Surrogate-model predictions for real and hypothetical materials (not simulated directly)

We ran ML-r2SCAN meta-GGA on SrIrSn (space group C2/m) and found that its free-carrier plasma frequency is 2.99 eV. We ran ML-r2SCAN meta-GGA on Ag₂TiAs₃Se₈ (space group R3̄m, rhombohedral) and found that its free-carrier plasma frequency is 1.59 eV. We ran ML-r2SCAN meta-GGA on Pt₂TaGa (space group P6₃/mmc, hexagonal) and found that its free-carrier plasma frequency is 3.14 eV. When Sc₂AsP (space group R3̄m, rhombohedral) is calculated with ML-r2SCAN meta-GGA, the free-carrier plasma frequency is 2.67 eV. When Y₂Ni₃RhP₄ (space group P4̄m2, tetragonal) is calculated with ML-r2SCAN meta-GGA, the free-carrier plasma frequency is 3.40 eV. We ran ML-r2SCAN meta-GGA on La3Y2Zr3Ag8 (space group R-3m) and found that its free-carrier plasma frequency is 2.89 eV. When Th₂Mg₁₂Hg₃Rh₆ (space group R3̄m, rhombohedral) is calculated with ML-r2SCAN meta-GGA, the free-carrier plasma frequency is 3.31 eV. When Ba2InBi4 (space group I4/mmm) is calculated with ML-r²SCAN+rVV10, the free-carrier plasma frequency is 5.33 eV.